According to ML-r2SCAN, Ba2SrGa6Cu4Ni2 (space group Fddd) has a DOS at the Fermi level of 0.521 per eV per atom.